Rough figures, taken from calculations and perturbed at random.

The table lists the approximate hybrid DFT (HSE06) energy barrier for three-dimensional migration for Ru diffusing interstitially in germanium (net charge 0, unpaired electrons: 2) as 0.43 eV.
In this work, the barrier to migration along the (0 0 1) plane for Sb diffusing interstitially in hexagonal lanthana (P-3m1, no. 164, net charge +5) at the approximate DFT (r2SCAN) level is about 2.38 eV.
[approximate hybrid DFT (HSE06)] The energy barrier for three-dimensional migration for N migration by the interstitial mechanism in AlAs (F-43m, zinc-blende, charge -1) is 1.78 eV.
Approximate hybrid DFT (HSE06) energy barrier for three-dimensional migration for H migration by the interstitial mechanism in ZnS (F-43m, zinc-blende, charge +1): about 0.6 eV.
In approximate hybrid DFT (HSE06), the energy barrier for three-dimensional migration associated with Pd migration by the interstitial mechanism in Y2O3 (Ia-3, bixbyite, charge +2, unpaired electrons: 2) (remark: If the spin changes on the way, to 0 unpaired electrons, the barrier in r2SCAN could be as low as 1.27 eV; If the spin changes on the way, to 0 unpaired electrons, the barrier in HSE06 could be as low as 1.28 eV) is 1.90 eV.
According to approximate hybrid DFT (HSE06), the energy barrier for three-dimensional migration for Fe diffusing interstitially in bixbyite yttria (Ia-3, no. 206, net charge 0, unpaired electrons: 2) equals 1.33 eV.
For Li diffusing interstitially in fluorite-type calcium fluoride (Fm-3m, no. 225, singly positive), we find the approximate DFT (r2SCAN) energy barrier for three-dimensional migration to be 1.20 eV.
The predicted energy barrier for three-dimensional migration for Co diffusing interstitially in ordered zincblende SiGe (F-43m, no. 216, net charge 0, unpaired electrons: 1) (remark: The lowest form's or the saddle's largest moves, in the smaller cell and then in HSE06, add up to over 0.8 Å, so HSE06's value is less sure; In HSE06 the form with 3 unpaired electrons is 0.11 eV lower, and its own barrier is 0.89 eV), using approximate hybrid DFT (HSE06), is about 0.05 eV.
